Estimated by a model fitted to DFT

With ML-r²SCAN+rVV10, we obtain for Ir(111) on B-ended MoB2(0001) (rhombohedral MoB2 structure) (remark: this method has passed no lab check, and failed one on pairs that react) a work of separation of 4.1 J m⁻².
With ML-r²SCAN+rVV10, we obtain for a film of SrGa$_4$O$_7$(001) on YPtSb(110) a work of separation of 2.1 J m⁻².
With ML-r²SCAN+rVV10, we obtain for a film of ThNi$_2$(0001) on Ta$_4$N$_5$(100) a work of separation of 3.7 J m⁻².
With ML-r²SCAN+rVV10, we obtain for I4/mmm Sr2ZnN2(110) on Fd-3m Ge(111) a work of separation of 1.5 J m⁻².
With ML-r²SCAN+rVV10, we obtain for a film of Ti$_3$B$_4$(001) on ScPdSb(110) (remark: this method failed a lab check: work of separation) a work of separation of 2.4 J m⁻².
Calculations on Cmc21 SrBi2Ta2O9(100) on Fm-3m LiF(100) with ML-r²SCAN+rVV10 yield a work of separation of 0.6 J m⁻².
Calculations on a film of TiB$_2$(10$\bar{1}$2) on LiF(100) with ML-r²SCAN+rVV10 (remark: this method failed a lab check: work of separation) yield a work of separation of 1 J m⁻².
With ML-r²SCAN+rVV10, we obtain for a film of Hf$_3$Ge$_2$(110) on NiSi(111) a work of separation of 4.1 J m⁻².
Calculations on Pnma FeB(001) on I4/mcm BaTe2(101) with ML-r²SCAN+rVV10 (remark: this method failed a lab check: work of separation) yield a work of separation of 1.5 J m⁻².
With ML-r²SCAN+rVV10, we obtain for a film of Cu(110) on AlB2-type YSi$_2$(10$\bar{1}$0) a work of separation of 2.8 J m⁻².
With ML-r²SCAN+rVV10, we obtain for a film of PtSn$_2$(111) on SnSe(100) (Pnma) (remark: this method failed a lab check: work of separation) a work of separation of 0.6 J m⁻².
With ML-r²SCAN+rVV10, we obtain for a film of Sn(110) on InF$_3$(10$\bar{1}$4) (remark: this method failed a lab check: work of separation) a work of separation of 1 J m⁻².